| crystal | symmetry | system | theory | remark | (0/-) CTL above the VBM [eV] |
|---|---|---|---|---|---|
| gallium zirconium niobium oxide (GaZrNbO6) | P321 | O vacancy | ML-DD-RSH-CAM | further charges may be stable | 4.98 |
| Ga12Si2GeTe3P6 | Pc | C at the P position | ML-DD-RSH-CAM | further charges may be stable | 0.03 |
| Ba7Si(BO3)6 | R-3 | B vacancy | ML-HSE | further charges may be stable | 2.24 |
| Si5O(PO4)6 | R-3 | Sc at the Si position | ML-HSE | further charges may be stable | 1.05 |
| Sr3PuN4 | Fmm2 | C on N's site | ML-HSE | further charges may be stable | 1.06 |
| magnesium mercury selenide (Mg3HgSe4) | P-43m | P at the Se position | ML-r2SCAN+rVV10 with HSE06 band edges | further charges may be stable | 1.03 |
| indium aluminum phosphide (InAl2P3) | Cc | C at the P position | ML-HSE | further charges may be stable | 0.06 |
| SrCuTeF | P4/nmm | Pd on Sr's site | ML-HSE | further charges may be stable | 0.34 |
| molybdenum silicide (MoSi2) | P6222 | In at the Si position | ML-DD-RSH-CAM | further charges may be stable | 0.00 |
| silver zinc tin sulfide (Ag2ZnSnS4) | I-4 | Al at the Sn position | ML-r2SCAN with HSE06 band edges | further charges may be stable | 0.09 |
| lanthanum aluminum oxide (La3AlO6) | Cmc21 | Sc at the Al position | ML-r2SCAN with HSE06 band edges | further charges may be stable | 5.28 |
| gallium vanadium oxide (GaVO4) | Cmcm | Mg at the Ga position | ML-r2SCAN with HSE06 band edges | further charges may be stable | 0.78 |